Estimates, from a fitted model

One useful number: Li16.38N0.04Si4 has an ML-estimated energy of formation of -0.22 eV/atom.
One useful number: CsIBr2 (cesium dibromoiodide) has an ML-estimated energy of formation of -1.17 eV/atom.
One useful number: R-3m NiCl1.84Br0.16 has an ML-estimated energy of formation of -1.04 eV/atom.
One useful number: Al8Au3 has an ML-estimated energy of formation of -0.35 eV/atom.
One useful number: Ag10Pt3Au3 has an ML-estimated energy of formation of -0.05 eV/atom.
One useful number: La3ClO4 has an ML-estimated energy of formation of -3.65 eV/atom.
One useful number: TaCo has an ML-estimated energy of formation of -0.09 eV/atom.
One useful number: ZnSnCl6 has an ML-estimated energy of formation of -1.22 eV/atom.
One useful number: GaTe3P has an ML-estimated energy of formation of -0.20 eV/atom.
One useful number: Cd3B3P5 has an ML-estimated energy of formation of -0.32 eV/atom.
One useful number: La3Ge has an ML-estimated energy of formation of -0.54 eV/atom.
One useful number: Pt5InGe has an ML-estimated energy of formation of -0.43 eV/atom.